Al2O3-HfO2-SiO2-Ta2O5 glass (molar ratio 47:39.4:9.1:4.5) was studied in ML-r2SCAN+rVV10 (remark: a learned potential made the glass), where its Young's modulus equals 145 GPa.